{"compound": "SrMg3Ru2WAu2", "space_group": "P21", "method": "ML-r²SCAN", "rigidity modulus [GPa]": 38.1}
{"compound": "La₂Mn₂O₃S₂", "space_group": "I4/mmm", "method": "ML-r²SCAN", "remark": "without LO-TO splitting", "top zone-centre optical mode [cm-1]": 493}
{"compound": "Ca₈MgSb₂", "space_group": "Immm", "method": "ML-r²SCAN", "unscreened plasma frequency [eV]": 1.99}
{"compound": "Ba2LaRuO6", "space_group": "P4/nmm", "method": "ML-B3LYP", "remark": "without LO-TO splitting", "top zone-centre optical mode [cm-1]": 766}
{"compound": "Tm₈SiP₆", "space_group": "Fm3̄m", "method": "ML-r²SCAN", "remark": "4f levels left out", "predicted VBM–CBM gap [eV]": 0.00}
{"compound": "monolayer PtS2 on Ru(0001)", "method": "ML-r2SCAN+rVV10 with HSE06 band edges", "remark": "this method failed a lab check", "n-type Schottky barrier [eV]": 1.26}
{"compound": "strontium molybdate(VI)", "space_group": "P2₁/c", "method": "ML-DD-r2SCANH", "predicted VBM–CBM gap [eV]": 7.44}
{"compound": "film of hexagonal Cr₂AlC(0001) on cubic CdS(110)", "method": "ML-r2SCAN+rVV10 with HSE06 band edges", "remark": "this method failed a lab check", "n-type Schottky barrier [eV]": -0.13}
{"compound": "strontium bismuth tantalum oxide", "space_group": "Cmc2₁", "system": "Pb incorporated on the Bi sublattice (Pb_Bi)", "method": "an ML model of the study of a defect (r2SCAN, against HSE06's band edges)", "remark": "further charges may be stable", "energy of formation of the defect with the Fermi energy at the gap centre, in the growth limit that favours it [eV]": 0.34}
{"compound": "monolayer MoS₂ in contact with Ru(101̄0)", "method": "ML-r2SCAN+rVV10 with HSE06 band edges", "remark": "this method failed a lab check", "n-type Schottky barrier [eV]": 0.83}
{"compound": "RaTm₂CoO₅", "space_group": "Pnma", "method": "ML-r2SCAN+U", "average electron effective mass [m0]": 7.4}
{"compound": "ZrIr2 on GaP(001)", "method": "ML-r²SCAN", "interfacial energy [J m⁻²]": 0.61}
{"compound": "TiPt₈/Si(100) stack, with interfacial Y", "method": "ML-r²SCAN", "interfacial energy [J m⁻²]": -1.69}
{"compound": "C₆H₁₀O₅", "space_group": "C2", "system": "native H interstitial (Hᵢ), defect formation energy minimized over growth conditions", "method": "ML-r2SCAN with HSE06 band edges", "remark": "further charges may be stable", "energy of defect formation with the Fermi level at the gap centre [eV]": 1.70}
{"compound": "HfTeSe₄ (2L)", "method": "ML-r2SCAN+rVV10", "remark": "this method failed a lab check", "work of separation W_sep [J m⁻²]": 0.276}
{"compound": "Ba₂RaIrO₆", "space_group": "Fm3̄m", "method": "ML-PBEsol+U", "total (electronic + ionic) dielectric constant": 26.1}
{"compound": "V₃Pt₂Zn₂", "space_group": "Immm", "method": "ML-r²SCAN", "rigidity modulus [GPa]": 74}
{"compound": "AlAs₀.₃₇₅Sb₀.₆₂₅/In₀.₉₃₇₅Ga₀.₀₆₂₅P interface, strained to InP (110)", "method": "ML-HSE06 with spin–orbit coupling", "remark": "this method failed a lab check", "CBO (In₀.₉₃₇₅Ga₀.₀₆₂₅P − AlAs₀.₃₇₅Sb₀.₆₂₅) [eV]": -0.53}
{"compound": "AgAuF₇", "space_group": "Pnma", "method": "ML-HSE", "predicted VBM–CBM gap [eV]": 2.40}
{"compound": "MgHg2Cd2S5", "space_group": "R3m", "system": "(11-20) surface", "method": "ML-r2SCAN+rVV10", "E_vac − E_VBM [eV]": 6.01}
{"compound": "film of zinc-blende AlSb(110) on post-perovskite CaPtO₃(011)", "method": "ML-r2SCAN+rVV10", "remark": "this method failed a lab check", "W_sep [J m⁻²]": 2.26}
{"compound": "Ir₃Pb deposited on a-Al₂O₃, with 4.5 O/nm² at the interface", "method": "ML-r²SCAN", "remark": "a learned potential made the glass", "unrelaxed work of separation [J m⁻²]": 1.54}
{"compound": "amorphous Zn52Al21Sn14Sr13 oxide", "method": "ML-r2SCAN+rVV10", "remark": "a learned potential made the glass", "Young's modulus [GPa]": 97}
{"compound": "NbCu₃", "space_group": "Cm", "method": "ML-r²SCAN", "rigidity modulus [GPa]": 56}